At the ML-r²SCAN level, Hf2Nb7Ga7Pt6 (space group P63/mmc) shows a K/μ of 2.11.
According to ML-r²SCAN, Ca6La2Zr2AlZn11Ga4 (space group Pmm2, orthorhombic) has a K/μ of 1.64.
According to ML-r²SCAN, TmBO3 (space group P-1, triclinic) has a K/μ of 2.20.
According to ML-r²SCAN, YPd4Ag (space group F-43m, cubic) has a K/μ of 2.71.
According to ML-r²SCAN, Sc2CoNi3 (space group R-3m, rhombohedral) has a K/μ of 2.59.
According to ML-r²SCAN, La2Yb4Y2Co3Rh3 (space group Cc, monoclinic) has a K/μ of 2.72.
According to ML-r²SCAN, K2SnP2O7 (space group P21/c, monoclinic) has a K/μ of 1.57.
According to ML-r²SCAN, Zr3Pt7Ga2 (space group R-3m, rhombohedral) has a K/μ of 2.43.